Machine-learning estimates, not calculations

crystal, theory, remark, work of separation [J/m²]
Ti3InN (100)/KSmS2 (10-14), ML-r2SCAN+rVV10, this method failed a lab check: work of separation, 1.6
Ti5Si4 (001)/Li (100), ML-r2SCAN+rVV10, -, 2
rutile-type SiO2 (110)/Tl (0001) interface, ML-r2SCAN+rVV10, this method failed a lab check: a work of adhesion's change between two substrates, 0.6
Cs (110)/RuO2 (110), ML-r2SCAN+rVV10, -, 1.5